crystal; symmetry; functional; max. longitudinal piezo coefficient d [pC/N]
In4CdZnS8; C2; ML-r²SCAN+rVV10 and PBEsol+U; 6.9
SnHf3O8; P-43m; ML-r2SCAN; 27.8
SnSr4Se5; I4; ML-r²SCAN+rVV10 and r²SCAN; 3.4
Mn3Ga7O13I; P1; ML-r²SCAN+U and HSE06; 3.5
InMnY3S7; P6_3; ML-r²SCAN and HSE06; 11.7
Ca4P6N12S; I-43m; ML-r2SCAN; 12.0
NbFe3Be3Si2O14; P321; ML-r²SCAN+U and HSE06; 2.9
Tl3Lu3Na2K2Se10; P-6m2; ML-r²SCAN and PBEsol+U; 4.3